Estimates for ideal, clean interfaces

Task: estimate the estimated r2SCAN+rVV10 result for Immm Sr2PdO3(001) on R-3m RbSmO2(10-11).
Answer: work of separation 0.48 J/m²

Task: estimate the estimated r2SCAN+rVV10 result for P63/mmc Mo2GaC(10-10) on I41/amd Sn(101).
Answer: work of separation 1.57 J/m²

Task: estimate the estimated r2SCAN+rVV10 result for cubic HoTe(100) on a hexagonal PtSn(10-11) substrate.
Answer: work of separation 2.01 J/m²

Q: What does estimated r2SCAN+rVV10 give for orthorhombic Ni2Si(101) on a tetragonal AgAlSe2(110) substrate (remark: this method failed a lab check: work of separation)?
A: The work of separation is 1.52 J/m².

Q: What does estimated r2SCAN+rVV10 give for hexagonal Zr2InN(10-10) on a tetragonal CaCrO4(110) substrate (remark: this method failed a lab check: work of separation)?
A: The work of separation is 1.66 J/m².

Task: estimate the estimated r2SCAN+rVV10 result for Fm-3m Rh(100) on Pm-3m PrCd(111).
Answer: work of separation 4.14 J/m²

Task: estimate the estimated r2SCAN+rVV10 result for Fd-3m MgRh2O4(100) on I4/mmm Ba2ZnN2(001).
Answer: work of separation 2.88 J/m²

Task: estimate the estimated r2SCAN+rVV10 result for Pt(111)/N-terminated TaN(11−21) (ε-TaN type) (remark: this method has passed no lab check, and failed one on pairs that react).
Answer: work of separation 3.3 J/m²

Q: What does estimated r2SCAN+rVV10 give for CuPd(110)/pseudobrookite-structured Ta3N5(011) (remark: this method failed its lab check)?
A: The work of separation is 1.76 J/m².

Task: estimate the estimated r2SCAN+rVV10 result for Sb(0001)/anti-anatase-structured Mo2N(001) (remark: this method has passed no lab check, and failed one on pairs that react).
Answer: work of separation 1.46 J/m²

Task: estimate the estimated r2SCAN+rVV10 result for hexagonal Zr(10-11) on an orthorhombic Mo2C(111) substrate.
Answer: work of separation 4.48 J/m²

Task: estimate the estimated r2SCAN+rVV10 result for I4/m Ti4O5(101) on Fm-3m NiSi2(111).
Answer: work of separation 3.34 J/m²

Task: estimate the estimated r2SCAN+rVV10 result for cubic TiRu(100) on an orthorhombic BeAl2O4(010) substrate (remark: this method failed a lab check: work of separation).
Answer: work of separation 1.87 J/m²

Q: What does estimated r2SCAN+rVV10 give for V(110) on OsB2(210) (ruthenium diboride structure) (remark: this method has passed no lab check, and failed one on pairs that react)?
A: The work of separation is 5.22 J/m².

Q: What does estimated r2SCAN+rVV10 give for hexagonal Pt2Ge(10-11) on a cubic NaH(100) substrate (remark: this method failed a lab check: work of separation)?
A: The work of separation is 1.61 J/m².

Q: What does estimated r2SCAN+rVV10 give for Fm-3m MnS(100) on P21/c LaTaO4(001)?
A: The work of separation is 0.96 J/m².

Q: What does estimated r2SCAN+rVV10 give for cubic CoSi2(111) on a rhombohedral BaSnF6(01-12) substrate (remark: this method failed a lab check: work of separation)?
A: The work of separation is 0.57 J/m².

Task: estimate the estimated r2SCAN+rVV10 result for Fd-3m HfW2(111) on P63/mmc Be(0001).
Answer: work of separation 4.47 J/m²

Q: What does estimated r2SCAN+rVV10 give for monoclinic Ni3Sn4(100) on a cubic Na(100) substrate?
A: The work of separation is 1.37 J/m².

Q: What does estimated r2SCAN+rVV10 give for R-3m B(10-11) on Pnma ScAlO3(110)?
A: The work of separation is 2.95 J/m².

Task: estimate the estimated r2SCAN+rVV10 result for tetragonal Zr3GeO8(101) on a monoclinic As2Te3(100) substrate.
Answer: work of separation 0.32 J/m²

Q: What does estimated r2SCAN+rVV10 give for monoclinic NbTe2(20-1) on a cubic Si(100) substrate (remark: this method failed a lab check: work of separation)?
A: The work of separation is 0.86 J/m².

Q: What does estimated r2SCAN+rVV10 give for La(111)/lithium niobate-structured LiTaO3(10−10) (remark: this method failed a lab check: a work of adhesion's change between two substrates)?
A: The work of separation is 1.68 J/m².

Q: What does estimated r2SCAN+rVV10 give for cubic RbH(110) on a monoclinic HfSe3(10-1) substrate?
A: The work of separation is 0.67 J/m².

Q: What does estimated r2SCAN+rVV10 give for tetragonal Pt2Si(101) on a cubic Nb3Pt(100) substrate?
A: The work of separation is 3.77 J/m².

Task: estimate the estimated r2SCAN+rVV10 result for monoclinic Nb6C5(110) on a trigonal La2O2S(0001) substrate (remark: this method failed a lab check: work of separation).
Answer: work of separation 1.82 J/m²

Task: estimate the estimated r2SCAN+rVV10 result for cubic Cr3Si(111) on a monoclinic MoTe2(001) substrate.
Answer: work of separation 1.84 J/m²

Task: estimate the estimated r2SCAN+rVV10 result for hexagonal TaB2(10-11) on an orthorhombic Cu3Ge(001) substrate.
Answer: work of separation 2.44 J/m²

Task: estimate the estimated r2SCAN+rVV10 result for orthorhombic InGaN2(100) [wurtzite (11-20)] on a cubic MgAl2O4(100) substrate.
Answer: work of separation 3.17 J/m²

Q: What does estimated r2SCAN+rVV10 give for cubic ThTe(110) on a cubic Dy2O3(110) substrate (remark: this method failed a lab check: work of separation)?
A: The work of separation is 1.89 J/m².

Q: What does estimated r2SCAN+rVV10 give for CuAu(101) on GaPO4(01−12) (berlinite structure) (remark: this method failed a lab check: a work of adhesion's change between two substrates)?
A: The work of separation is 0.84 J/m².

Q: What does estimated r2SCAN+rVV10 give for Im-3m W(110) on I4/mmm Ca4P2O(001) (remark: this method failed a lab check: work of separation)?
A: The work of separation is 1.54 J/m².